Compound	Space group	Theory	Spin-splitting energy ΔE (CB) [meV]
Sr4PtSn3O12	P-1	ML-r2SCAN+SOC	0.0
Te17H16O3Se	P-1	ML-r2SCAN+SOC	0.0
YNbCo2Sb2	Pmn21	ML-r2SCAN+SOC	7.7
Be5TeH7Br	Cm	ML-r2SCAN+SOC	0.5
RaZnF4	I41/a	ML-r2SCAN+SOC	0.0
Sr3SiO5	P63mc	ML-r2SCAN+SOC	0.0
AlF3	P-3c1	ML-r2SCAN+SOC	0.0
RaSr2(AsO4)2	Cm	ML-r2SCAN+SOC	0.0
C8F5N5	P-1	ML-r2SCAN+SOC	0.0
K3VO2(SO4)2	P21	ML-r2SCAN+SOC	0.0
NaGaP2O7	P21/c	ML-r2SCAN+SOC	0.0
(H3O)CdBr3	Pnma	ML-r2SCAN+SOC	0.0
Re2PS4I2	P-1	ML-r2SCAN+SOC	0.0
PtTeH2	P-1	ML-r2SCAN+SOC	0.0
Cs3AuF6	P4/mnc	ML-r2SCAN+SOC	0.0
TlAcSeS	R3m	ML-r2SCAN+SOC	8.1
Li2PbZrO4	Pmn21	ML-r2SCAN+SOC	70.7
CsNaBr2	R-3m	ML-r2SCAN+SOC	0.0
Ca14Mg7Zr2TiN18	P21	ML-r2SCAN+SOC	0.0
C16H14CuIAs2S3	P-1	ML-r2SCAN+SOC	0.0
Ag3ReS2	I4132	ML-r2SCAN+SOC	0.1
Ba5(NbO4)3Br	P63/m	ML-r2SCAN+SOC	0.0
CsRb4I5	R-3m	ML-r2SCAN+SOC	0.0
Ti2Ir2AlBi	I-42d	ML-r2SCAN+SOC	0.0